Mn on amorphous Al2O3 / ML-r2SCAN (remark: a learned potential made the glass; this method failed a lab check) / WF_eff: 4.24 eV
stack with a mixed oxide of niobium (75%) and scandium (25%) between amorphous SiO2 and amorphous HfO2 / ML-r2SCAN (remark: a learned potential made the glass; this method failed a lab check; the HfO2 is largely crystalline) / shift in threshold voltage: -0.144 V
SnAs4O12 in I4/mmm, No. 139 / ML-r2SCAN / electron effective mass m*: 0.33 m0
Zn3HfCu8 in Cmc2_1, No. 36 / ML-r2SCAN / ΔEf: -0.09 eV/atom